Values estimated by a neural network for real and hypothetical materials (not first-principles results).

a-Ge₁₅Te₃₃S₅₂ by ML-r2SCAN+rVV10 (remark: a learned potential made the glass) → formation energy E_f -0.06 eV/atom
a-Si₁₉Te₅₅S₂₆ by ML-r2SCAN+rVV10 (remark: a learned potential made the glass) → formation energy E_f -0.20 eV/atom
amorphous 67ZrO₂·21HfO₂·12SiO₂ by ML-r2SCAN+rVV10 (remark: a learned potential made the glass) → formation energy E_f -3.59 eV/atom
a-As₃₀Se₁₈S₅₂ by ML-r2SCAN+rVV10 (remark: a learned potential made the glass) → formation energy E_f -0.01 eV/atom
amorphous 65.3SiO₂·22.4ZrO₂·10.2GeO₂·2B₂O₃ by ML-r2SCAN+rVV10 (remark: a learned potential made the glass) → formation energy E_f -2.95 eV/atom
amorphous Ni₆₅W₁₉Zr₁₆ alloy by ML-r2SCAN (remark: a learned potential made the glass) → formation energy E_f -0.07 eV/atom
amorphous Fe₇₉Ta₈Zr₃B₁₀ alloy by ML-r2SCAN (remark: a learned potential made the glass) → formation energy E_f 0.08 eV/atom
amorphous Y49Zr37Hf14 oxide by ML-r2SCAN+rVV10 (remark: a learned potential made the glass) → formation energy E_f -3.77 eV/atom
amorphous Cu70Si21La9 oxide by ML-r2SCAN+rVV10 (remark: a learned potential made the glass) → formation energy E_f -1.95 eV/atom
amorphous 72.4In₂O₃·19ZnO·8.6SnO₂ by ML-r2SCAN+rVV10 (remark: a learned potential made the glass) → formation energy E_f -1.75 eV/atom
a-Ge₃₄As₂₁Te₃₃Se₁₂ by ML-r2SCAN+rVV10 (remark: a learned potential made the glass) → formation energy E_f 0.04 eV/atom
amorphous 45HfO₂·35TiO₂·20WO₃ by ML-r2SCAN+rVV10 (remark: a learned potential made the glass) → formation energy E_f -3.21 eV/atom
amorphous Co74B17H9 by ML-r2SCAN (remark: a learned potential made the glass) → formation energy E_f 0.05 eV/atom
a-Ge₁₆Te₇₅S₉ by ML-r2SCAN+rVV10 (remark: a learned potential made the glass) → formation energy E_f 0.05 eV/atom
amorphous N42Zr32Si26 oxide by ML-r2SCAN+rVV10 (remark: a learned potential made the glass) → formation energy E_f -2.59 eV/atom
amorphous H44C27Ta19O10 at 2.309 g/cm³ by ML-r2SCAN+rVV10 (remark: a learned potential made the glass) → formation energy E_f -0.46 eV/atom